Approximate values: calculated results with some random noise added.

The approximate r2SCAN meta-GGA data give the binding energy E_b for F_O• + Va_Ga× ⇌ (F_O-Va_Ga)• (energy cost of separating the pair) for the fluorine–vacancy complex (F_O–Va_Ga) in monoclinic Ga2O3 (remark: v_Ga can rearrange into a lower defect) as 1.12 eV.
According to approximate PBE0, the binding energy E_b for Sc_Al× + Zr_Al′ ⇌ (Sc_Al-Zr_Al)′ (energy cost of separating the pair) for the scandium–zirconium complex (Sc_Al–Zr_Al) in w-AlN equals about -0.10 eV.
For the binding energy E_b for Nb_Hf′ + Sc_Hf′ ⇌ (Nb_Hf-Sc_Hf)′′ (energy cost of separating the pair) for the niobium–scandium complex (Nb_Hf–Sc_Hf) in baddeleyite-type HfO2, the approximate HSE06 hybrid DFT value is about -0.11 eV.
Approximate r2SCAN meta-GGA | the yttrium–yttrium complex (Y_Al–Y_Al) in α-Al2O3 (R-3c, rhombohedral) | binding energy E_b for Y_Al× + Y_Al• ⇌ (Y_Al-Y_Al)• (energy cost of separating the pair) | about 0.3 eV
For Al on La's site next to Sr on La's site in hexagonal La2O3 (P-3m1), the approximate HSE06 hybrid DFT binding energy E_b for Fermi level at the conduction band minimum (energy cost of separating the pair) is 0.00 eV.
Modelling interstitial O next to interstitial O in monoclinic ZrO2 (P21/c) with approximate PBE0, one finds that the binding energy E_b for O_i× + O_i• ⇌ (O_i-O_i)• (energy cost of separating the pair) is about 0.34 eV.
Here the binding energy E_b for Fermi level in the middle of the gap (energy cost of separating the pair) for P on Ge's site next to interstitial F in zinc-blende SiGe (F-43m, an ordered alloy) (remark: F_i can rearrange into a lower defect) is given by approximate HSE06 hybrid DFT as 0.91 eV.
The approximate HSE06 hybrid DFT prediction for the binding energy E_b for Fermi level at the host's own trapped hole's level (energy cost of separating the pair) of the indium–vacancy complex (In_Hf–Va_O) in monoclinic HfO2 (P2_1/c, monoclinic) (remark: the host may rearrange around In_Hf(+1)) is 0.59 eV.
Within the approximate HSE06 hybrid DFT approximation, the binding energy E_b for Fermi level at the valence band maximum (energy cost of separating the pair) for the germanium–carbon complex (Ge_Si–C_i) in 4H-SiC takes the value about 0.2 eV.
Within the approximate HSE06 hybrid DFT approximation, the binding energy E_b for Fermi level at the valence band maximum (energy cost of separating the pair) for Zn on Si's site next to interstitial Cu in diamond cubic Si (Fd-3m) takes the value about 0.7 eV.
Result for the strontium–hydrogen complex (Sr_Hf–H_i) in ordered Hf0.5Zr0.5O2 (Pc, monoclinic, compositionally ordered alloy) (remark: the host may rearrange around Sr_Hf–H_i(+2); the host may rearrange around Sr_Hf(+1)), approximate HSE06 hybrid DFT level, binding energy E_b for Sr_Hf• + H_i• ⇌ (Sr_Hf-H_i)•• (energy cost of separating the pair): 0.6 eV.
We consider N on O's site next to Si on Hf's site in HfSiO4 (I41/amd), for which the approximate HSE06 hybrid DFT binding energy E_b for N_O••• + Si_Hf× ⇌ (N_O-Si_Hf)••• (energy cost of separating the pair) is about 3.50 eV.
The approximate HSE06 hybrid DFT value of the binding energy E_b for N_O′ + Va_O× ⇌ (N_O-Va_O)′ (energy cost of separating the pair) for the nitrogen–vacancy complex (N_O–Va_O) in InGaZnO4 (indium gallium zinc oxide) (P2/m, monoclinic, compositionally ordered alloy) is about 0.52 eV.
The binding energy E_b for Cd_Ga′ + O_P• ⇌ (Cd_Ga-O_P)× (energy cost of separating the pair) for the cadmium–oxygen complex (Cd_Ga–O_P) in 3C-GaP, according to approximate r2SCAN meta-GGA, is about 1.23 eV.
Within the approximate HSE06 hybrid DFT approximation, the binding energy E_b for Sc_Hf′ + Ti_Hf′ ⇌ (Sc_Hf-Ti_Hf)′′ (energy cost of separating the pair) for the scandium–titanium complex (Sc_Hf–Ti_Hf) in ordered Hf0.5Zr0.5O2 (Pc, monoclinic, compositionally ordered alloy) takes the value about 0.24 eV.
The predicted binding energy E_b for Fermi level in the middle of the gap (energy cost of separating the pair) for the calcium–gallium complex (Ca_Ga–Ga_i) in beta-Ga2O3 (C2/m, monoclinic), using approximate HSE06 hybrid DFT, is 1.75 eV.
When an arsenic–gallium divacancy (Va_As–Va_Ga) in zinc-blende GaAs (F-43m, cubic) (remark: v_As can rearrange into a lower defect; v_Ga can rearrange into a lower defect) is treated with approximate r2SCAN meta-GGA, the binding energy E_b for Va_As• + Va_Ga′′′ ⇌ (Va_As-Va_Ga)′′ (energy cost of separating the pair) is 2.06 eV.
